Neural-network predictions for real and hypothetical materials

| Crystal | Symmetry | Case | Method | Remark | Transition level above valence band (+1/0) [eV] |
|---|---|---|---|---|---|
| BeSe | F-43m | Al on Be's site | ML-r²SCAN with HSE06 band edges | further charges may be stable | 3.39 |